Estimated by a model fitted to DFT

Compound & Symmetry & Case & Method & Migration barrier [eV] \\
\hline
tetragonal ZrO2 & P42/nmc, no. 137 & interstitial As (As_i) diffusion, singly positive & ML-estimated r²SCAN & 1.3 \\